Machine-learning estimates, not calculations

We ran ML-HSE06 on the 1NN complex of Ni at a site normally held by Hf with the W-on-Hf substitution in monoclinic HfO2 (P21/c) and found that its binding energy, neutral complex from neutral partners is 4.18 eV.
When magnesium substituting for copper next to phosphorus in place of one copper atom in cuprite Cu2O is calculated with ML-predicted HSE06, the equilibrium binding energy at the conduction band's bottom is -0.02 eV.
When a single Al atom replacing Si directly beside one N atom in an interstitial position in 4H-SiC is calculated with estimated HSE06, the charge-conserving binding energy for Al_Si(0) + N_i(+1) → Al_Si–N_i(+1) is 1.39 eV.
We ran estimated HSE06 on W on the Zr sublattice immediately neighbouring one F atom in place of a host O atom in monoclinic ZrO2 (P21/c) and found that its binding energy evaluated at the conduction band's bottom is 0.39 eV.
We ran surrogate HSE06 on a Cu interstitial beside C on the O site in sinoite (Si2N2O) and found that its energy gain upon C_O(-2) + Cu_i(-1) → C_O–Cu_i(-3) is -0.24 eV.
When the F_O-Li_i complex in hexagonal La2O3 is calculated with ML-HSE06, the pair binding energy (F_O(-1) + Li_i(-1) → F_O–Li_i(-2)) is 0.3 eV.
We ran estimated HSE06 on the Fe_i defect in the first coordination shell of a single Se atom replacing N in BN (F-43m) and found that its binding energy (positive if they attract) (Fermi level at mid-gap) is -0.95 eV.
We ran estimated HSE06 on one Ni atom in an interstitial position in the first coordination shell of a single Y atom replacing Ga in β-Ga2O3 and found that its fixed-charge binding energy for Y_Ga(0) + Ni_i(0) → Y_Ga–Ni_i(0) is 0.16 eV.
We ran surrogate HSE06 on Se substituting for O beside a Ge_In substitution in bixbyite In2O3 and found that its fixed-charge binding energy for Ge_In(+1) + Se_O(+2) → Ge_In–Se_O(+3) is -0.15 eV.
We ran surrogate HSE06 on the Mg_Al-Te_N complex in wurtzite AlN and found that its binding energy for Mg_Al(0) + Te_N(+3) → Mg_Al–Te_N(+3) is 2.19 eV.
We ran ML-predicted HSE06 on Ta on Zn's site next to Y on Zn's site in wurtzite ZnO and found that its stabilization energy of the pair in Ta_Zn(+1) + Y_Zn(+1) → Ta_Zn–Y_Zn(+2) is -0.3 eV.
When In on Y's site next to a vacancy of Y in bixbyite Y2O3 is calculated with ML-predicted HSE06, the fixed-charge binding energy (q = -3) is 0.14 eV.
When the Be_Mo-F_S complex in 2H-MoS2 is calculated with ML-HSE06, the binding energy of the pair in charge state 0 is 1.58 eV.
We ran ML-estimated HSE06 on an extra, interstitial hydrogen atom beside calcium in place of one magnesium atom in rock-salt MgO and found that its neutral complex dissociation energy is 0.12 eV.
When the Ag_Si-P_Si complex in silicon is calculated with ML-predicted HSE06, the energy lowering upon pairing, Ag_Si(-1) + P_Si(+1) → Ag_Si–P_Si(0) is 1.16 eV.
When Cl on As's site next to Mg on Ga's site in zinc-blende GaAs (F-43m) is calculated with estimated HSE06, the E_B (neutral) is 1.98 eV.